ML estimates (not calculations).

a-Al18Si11.3Ta6O64.7 by ML-DFT-r2SCAN (remark: a learned potential made the glass) -> low-frequency dielectric constant 7.4
amorphous Al70P30 oxynitride with 41% N by ML-DFT-r2SCAN (remark: a learned potential made the glass) -> low-frequency dielectric constant 8
amorphous W17Te59In24 by ML-DFT-r2SCAN (remark: a learned potential made the glass) -> low-frequency dielectric constant 22
amorphous silicon-phosphorus-nitrogen-hydrogen (34 at.% Si, 24 at.% P, 32 at.% N and 10 at.% H, mass density 2.283 g cm⁻³) by ML-DFT-r2SCAN (remark: a learned potential made the glass) -> low-frequency dielectric constant 9
amorphous Ge20Se52Te28 by ML-DFT-r2SCAN (remark: a learned potential made the glass) -> low-frequency dielectric constant 13
a-Si24B12.9O54.2N8.8 by ML-DFT-r2SCAN (remark: a learned potential made the glass) -> low-frequency dielectric constant 4.0
non-crystalline 59SiO2–29ZrO2–12BaO (mol%) by ML-DFT-r2SCAN (remark: a learned potential made the glass) -> low-frequency dielectric constant 9
a-Hf24Zr3.3Si3Ta2.6O67.1 by ML-DFT-r2SCAN (remark: a learned potential made the glass) -> low-frequency dielectric constant 18
amorphous La55P18Si17Ni10 oxide by ML-DFT-r2SCAN (remark: a learned potential made the glass) -> low-frequency dielectric constant 16
a-Hf16.8La11Y8.8O63.4 by ML-DFT-r2SCAN (remark: a learned potential made the glass) -> low-frequency dielectric constant 21
a-Zn11.9Ga11.5In11.5Zr6.2O58.8 by ML-DFT-r2SCAN (remark: a learned potential made the glass) -> low-frequency dielectric constant 15
a-Si27.6La4.8Ti1.7O65.9 by ML-DFT-r2SCAN (remark: a learned potential made the glass) -> low-frequency dielectric constant 6.3
a-Y11.7Si8.8Ge8.8Al7.3O63.5 by ML-DFT-r2SCAN (remark: a learned potential made the glass) -> low-frequency dielectric constant 10
a-Sn15.2Si12.1Ga7.3O65.5 by ML-DFT-r2SCAN (remark: a learned potential made the glass) -> low-frequency dielectric constant 9
a-Si17.2B10.2Al9.1O63.4 by ML-DFT-r2SCAN (remark: a learned potential made the glass) -> low-frequency dielectric constant 4.3
a-In13.5Ge11.7Sn10.3O64.4 by ML-DFT-r2SCAN (remark: a learned potential made the glass) -> low-frequency dielectric constant 13
amorphous germanium-arsenic-selenium-sulfur (36 at.% Ge, 21 at.% As, 34 at.% Se and 9 at.% S) by ML-DFT-r2SCAN (remark: a learned potential made the glass) -> low-frequency dielectric constant 15
amorphous Zn43In40Sn10Mg7 oxide by ML-DFT-r2SCAN (remark: a learned potential made the glass) -> low-frequency dielectric constant 15
amorphous germanium-arsenic-selenium-sulfur (40 at.% Ge, 14 at.% As, 40 at.% Se and 6 at.% S) by ML-DFT-r2SCAN (remark: a learned potential made the glass) -> low-frequency dielectric constant 16
amorphous B50N40H10 at 2.816 g/cm³ by ML-DFT-r2SCAN (remark: a learned potential made the glass) -> low-frequency dielectric constant 9
amorphous germanium-tellurium-selenium-sulfur (34 at.% Ge, 16 at.% Te, 36 at.% Se and 14 at.% S) by ML-DFT-r2SCAN (remark: a learned potential made the glass) -> low-frequency dielectric constant 11
a-Si11.6Ti9.2Ge8.2In5.1O65.8 by ML-DFT-r2SCAN (remark: a learned potential made the glass) -> low-frequency dielectric constant 9
a-In17Hf8.3Sn7.6Zn4.9O62.2 by ML-DFT-r2SCAN (remark: a learned potential made the glass) -> low-frequency dielectric constant 17
amorphous Al65Zr29Hf6 oxide by ML-DFT-r2SCAN (remark: a learned potential made the glass) -> low-frequency dielectric constant 14